These calculated values have been blurred a little, so none is exact.

Next is Zr on Hf's site next to interstitial F in monoclinic HfO2 (P21/c) (remark: Zr_Hf–F_i(+1) can rearrange into a lower defect; the host may rearrange around Zr_Hf–F_i(0); Zr_Hf–F_i can rearrange into a lower defect), where approximate PBE0 puts the charge-state transition level (0/+) referenced to the VBM at 0.79 eV.
For the charge-state transition level (+/2+) referenced to the VBM for La on Hf's site next to a vacancy of O in monoclinic HfO2 (P21/c), the approximate PBE0 value is about -0.08 eV.
Note that the approximate r²SCAN charge-state transition level (0/2+) referenced to the VBM for a Mg(Hf)-N(O) pair in ordered Hf₀.₅Zr₀.₅O₂ (Pc, no. 7, an ordered alloy) (remark: the host may rearrange around Mg_Hf–N_O(0)) is 1.35 eV.
The approximate HSE result for the charge-state transition level (-/0) referenced to the VBM of a C(O)-La(Hf) pair in polar orthorhombic hafnia (Pca2₁, no. 29) is 4.02 eV.
Approximate HSE predicts the charge-state transition level (0/2+) referenced to the VBM for a Hᵢ-Hᵢ pair in A-lanthana to be 2.9 eV.
Property: charge-state transition level (+/2+) referenced to the VBM; system: Ca on Al's site next to a vacancy of Al in alpha-Al2O3 (R-3c) (remark: Ca_Al–v_Al(+2) can rearrange into a lower defect; the host may rearrange around Ca_Al–v_Al(+2); Ca_Al–v_Al(+1) can rearrange into a lower defect; a lower state of Ca_Al–v_Al(+1) may be missing; Ca_Al–v_Al can rearrange into a lower defect); approximate HSE value: 0.47 eV.
If approximate r²SCAN is used for a Mg(Si)-Hᵢ pair in β-silicon nitride, the resulting charge-state transition level (-/0) referenced to the VBM is 0.34 eV.
The charge-state transition level (2-/0) referenced to the VBM that approximate PBE0 assigns to a Hf(La)-V(La) pair in hexagonal lanthana (P3̄m1, no. 164) is 1.8 eV.
Next is a Sb(Sn)-V(Sn) pair in cassiterite (stannic oxide) (remark: Sb_Sn–v_Sn(+1) can rearrange into a lower defect; the host may rearrange around Sb_Sn–v_Sn(+1); the host may rearrange around Sb_Sn–v_Sn(0); Sb_Sn–v_Sn can rearrange into a lower defect), where approximate PBE0 puts the charge-state transition level (0/+) referenced to the VBM at 2.24 eV.
The approximate r²SCAN result for the charge-state transition level (3-/0) referenced to the VBM of a C(O)-In(Hf) pair in m-hafnia is 2.57 eV.
Density functional theory with approximate HSE puts the charge-state transition level (5-/3-) referenced to the VBM for a vacancy of Hf next to interstitial H in HfZrO4 (Pc, an ordered alloy) (remark: v_Hf–H_i(-5) may not be converged) at about 5.3 eV.
